To the reader: each result here is what a machine-learned model estimates the named functional would give, not a calculation or measurement. Some random noise has been added.

Within the ML-estimated HSE06 approximation, the pair binding energy (energy of the isolated neutral defects minus that of the neutral pair) for an extra Zn atom between lattice sites in the first coordination shell of a single F interstitial in SiGe, ordered as zinc blende (the real alloy is random) takes the value 1.3 eV.
For the 1NN complex of interstitial Zn with the Ta_i defect in Si (Fd-3m), we find the ML-estimated HSE06 pair binding strength (energy by which the neutral pair lies below its separate neutral constituents) to be 0.8 eV.
[ML-estimated HSE06] The pair binding energy (neutral charge states, negative if unbound) for a pair of adjacent defects in Ge (Fd-3m) comprising Sn on a host lattice site and the Ti interstitial is about 0.2 eV.
ML-estimated HSE06 defect binding energy (pair and separate parts all uncharged, positive means bound) for a single S atom replacing Ge and Ba at a site normally held by Si in adjacent positions in the SiGe (F-43m) lattice: 2.8 eV.
As for the Ta_Ge substitutional defect in the first coordination shell of Mn substituting for Si in SiGe (F-43m), the pair binding strength (energy by which the neutral pair lies below its separate neutral constituents) with ML-estimated HSE06 comes out at 2.3 eV.
[ML-estimated HSE06] The neutral-pair binding energy (positive when the pair is more stable than its separate neutral parts) for the Cr_i defect as a nearest neighbour of the C_i defect in Si is about 1.4 eV.
Evaluating the neutral-pair binding energy (positive when the pair is more stable than its separate neutral parts) for a defect pair in Si (Fd-3m) with the O-on-Si substitution next to a single Cd atom replacing Si with ML-estimated HSE06 gives about 2.17 eV.
ML-estimated HSE06 predicts the pair binding energy (energy of the isolated neutral defects minus that of the neutral pair) for Sc on the Ge sublattice in the first coordination shell of Be at a site normally held by Ge in SiGe, ordered as zinc blende (the real alloy is random) to be 0.89 eV.
